K4I3Br (space group #65) by ML-r2SCAN + SOC => spin-splitting energy ΔE (VB) 0.00 meV
AlInTe3 (space group #14) by ML-r2SCAN + SOC => spin-splitting energy ΔE (VB) 0.00 meV
KGa2N5 (space group #36) by ML-r2SCAN + SOC => spin-splitting energy ΔE (VB) 0.05 meV
Os3Ga2Ge3 (space group P-4n2) by ML-r2SCAN + SOC => spin-splitting energy ΔE (VB) 0.02 meV
Sr2BaS3 (space group #156) by ML-r2SCAN + SOC => spin-splitting energy ΔE (VB) 0.04 meV
Ag2K3NaAs2 (space group #6) by ML-r2SCAN + SOC => spin-splitting energy ΔE (VB) 0.24 meV
CoVNbSr6O12 (space group #15) by ML-r2SCAN + SOC => spin-splitting energy ΔE (VB) 0.00 meV
YTeI (space group #59) by ML-r2SCAN + SOC => spin-splitting energy ΔE (VB) 0.00 meV
SrSbAsF12 (space group #38) by ML-r2SCAN + SOC => spin-splitting energy ΔE (VB) 0.00 meV
AgYBaO3 (space group #12) by ML-r2SCAN + SOC => spin-splitting energy ΔE (VB) 0.00 meV
Rb2GeThS4 (space group #10) by ML-r2SCAN + SOC => spin-splitting energy ΔE (VB) 0.00 meV
LaSb2PdO8 (space group Cm) by ML-r2SCAN + SOC => spin-splitting energy ΔE (VB) 10.11 meV
ZnSrNa2As2 (space group #26) by ML-r2SCAN + SOC => spin-splitting energy ΔE (VB) 2.50 meV
Rb3SbTe4 (space group #217) by ML-r2SCAN + SOC => spin-splitting energy ΔE (VB) 0.11 meV
TiMn2S6 (space group #164) by ML-r2SCAN + SOC => spin-splitting energy ΔE (VB) 0.00 meV
Ag2TiS3 (space group Cmc21) by ML-r2SCAN + SOC => spin-splitting energy ΔE (VB) 10.53 meV
MoCs2Se4 (space group #62) by ML-r2SCAN + SOC => spin-splitting energy ΔE (VB) 0.00 meV
NaAuF4 (sodium tetrafluoroaurate) (space group #70) by ML-r2SCAN + SOC => spin-splitting energy ΔE (VB) 0.00 meV
K5NaO2S (space group P4/mmm) by ML-r2SCAN + SOC => spin-splitting energy ΔE (VB) 0.00 meV
Mo2InFrO8 (space group #164) by ML-r2SCAN + SOC => spin-splitting energy ΔE (VB) 0.00 meV
B6H6N4O4 (space group #2) by ML-r2SCAN + SOC => spin-splitting energy ΔE (VB) 0.00 meV
C18H36Cl4N8O6Pt (space group #2) by ML-r2SCAN + SOC => spin-splitting energy ΔE (VB) 0.00 meV
InHgCuTe3 (space group #5) by ML-r2SCAN + SOC => spin-splitting energy ΔE (VB) 1.29 meV
Fe6TiO16P2 (space group #5) by ML-r2SCAN + SOC => spin-splitting energy ΔE (VB) 0.02 meV
InNaFr2Cl6 (space group #225) by ML-r2SCAN + SOC => spin-splitting energy ΔE (VB) 0.00 meV
BiSr2I (space group #166) by ML-r2SCAN + SOC => spin-splitting energy ΔE (VB) 0.00 meV
Fr2PoBr2Cl4 (space group I4/mmm) by ML-r2SCAN + SOC => spin-splitting energy ΔE (VB) 0.00 meV
GaRb2F5 (space group #123) by ML-r2SCAN + SOC => spin-splitting energy ΔE (VB) 0.00 meV
Ta2LaCs3O8 (space group #5) by ML-r2SCAN + SOC => spin-splitting energy ΔE (VB) 7.73 meV
Na3CMnTeO6 (space group #5) by ML-r2SCAN + SOC => spin-splitting energy ΔE (VB) 0.21 meV
Ni3SrO4 (space group #65) by ML-r2SCAN + SOC => spin-splitting energy ΔE (VB) 0.00 meV
C8H10F8O4Zn2 (space group C2/c) by ML-r2SCAN + SOC => spin-splitting energy ΔE (VB) 0.00 meV